| crystal | space group | case | method | remark | result |
|---|---|---|---|---|---|
| tetragonal FePtAl | P4/nmm | - | ML-r²SCAN, quasi-harmonic to first order | - | r²SCAN orientation-averaged coefficient of linear thermal expansion at room temperature 11.4 ppm/°C |
| β-Al0.75Ga1.25O3/β-Al1.25Ga0.75O3 on β-Al0.5Ga1.5O3(−201) | - | - | an ML model of a dielectric-dependent hybrid + SOC | this method failed a lab check | conduction-band edge of β-Al1.25Ga0.75O3 above that of β-Al0.75Ga1.25O3 0.46 eV |
| InSb(110) (F-43m)/CaCrO4(101) (I41/amd) interface | - | - | ML-r²SCAN+rVV10 | this method failed a lab check | interfacial work of separation 0.34 J/m^2 |
| monoclinic Li2ScPSe4 | P2/m | - | ML-r2SCAN | - | average electron effective mass 0.36 m_e |
| orthorhombic Cu2ZnAl2S5 (011) | C2221 | - | ML-r2SCAN | - | ionisation energy 5.44 eV |
| monoclinic CsNbS5 (10-1) | P21/c | from the bulk band edges | ML-HSE06 | - | ionisation energy 4.92 eV |
| MgBr2 | I-43m | - | ML-PBE0 | - | static relative permittivity 4.95 |
| trigonal MoS2 | P31m | Mg substituting for S | ML-HSE06 | further charges may be stable | ε(+1/0) − Ev 0.57 eV |
| tetragonal Si2Cu | I4/mmm | - | ML-r2SCAN | - | shear modulus G 46.9 GPa |
| glassy Ge19As24Se57 (at.%) | - | - | ML-r²SCAN+D3 | a learned potential made the glass | per-atom formation energy -0.09 eV atom⁻¹ |
| monoclinic Au5In2Al | Cm | - | ML-r2SCAN | - | bulk modulus 101 GPa |
| orthorhombic Ti3YC4 | Cmmm | neutral C monovacancy, C-rich growth conditions | ML-r2SCAN | - | formation enthalpy -0.26 eV |